A fitted model's guesses for possibly hypothetical materials:

crystal, space group, case, theory, remark, result
amorphous S0.64Ge0.21Te0.15, -, -, ML-r²SCAN+rVV10, a learned potential made the glass, mass density 3.12 g/cm^3
cubic Pa3ZnO8 (211), "Pm-3m, No. 221", -, ML-r2SCAN meta-GGA, -, surface formation energy 0.85 J/m^2
Zr in Ni at 500 K, -, -, ML-r2SCAN meta-GGA, -, ΔG_seg at grain boundaries -1.15 eV
cubic Mg6PdRu, "Fm-3m, No. 225", -, ML-r2SCAN meta-GGA, -, ΔE_f -0.19 eV per atom
monoclinic LaSiO3, "P2_1/c, No. 14", "neutral Va_La, La-rich conditions", ML-r2SCAN meta-GGA, -, defect formation enthalpy ΔH_f 9.80 eV
BaSi/InGaP2(001) interface, -, -, ML-r2SCAN meta-GGA, -, interface energy per unit area -0.66 J/m^2
Sr3Al3Ni2BiO13, P-1, -, ML-r²SCAN+U, without LO-TO splitting, top zone-centre optical mode 784 cm^-1
rhombohedral Be2Ba3 (11-20), "R-3, No. 148", -, ML-r²SCAN+rVV10, -, work function φ 2.33 eV
I41/a SrZnF4(101) on P63/mmc WSe2(0001), -, -, ML-r²SCAN+rVV10 with HSE06 band edges, -, valence band step from WSe2 to SrZnF4 -3.91 eV
interface between Si0.8Ba0.2O1.8 and 1L-WS2, -, -, ML-r²SCAN with hybrid band edges, a learned potential made the glass; this method failed a lab check, electron tunneling barrier 2.55 eV
triclinic C6H7IN2S, "P-1, No. 2", -, ML-r²SCAN+rVV10, -, elastic shear modulus 5.0 GPa
Mo2N(001) on PbTe(100), -, -, ML-r²SCAN+rVV10 with HSE06 band edges, this method failed a lab check, n-type Schottky barrier -0.46 eV